Estimated by a model fitted to DFT

Formula; System; Method; Remark; Ε(-1/-2) − E_V [eV]
wurtzite AlN; Cl_i defect immediately neighbouring an empty N lattice site; ML-HSE06; shallow levels aren't counted; 5.11